Surrogate-model predictions

Within ML-estimated r²SCAN, migration of the Be_Zr–V_Zr pair in ZrO2 [P42/nmc] (tetragonal, net charge -6) is found to have a migration barrier of 2.14 eV.